Machine-learning estimates, not calculations

Task: estimate the ML-predicted r²SCAN+rVV10 result for Pm-3m Ti3InN(111) on P63/mmc Ti3AlC2(0001).
Answer: work of separation 4.65 J m-2

Q: What does ML-predicted r²SCAN+rVV10 give for P6/mmm YbSi2(10-11) on P4/mmm SrNb4O6(001)?
A: The work of separation is 0.98 J m-2.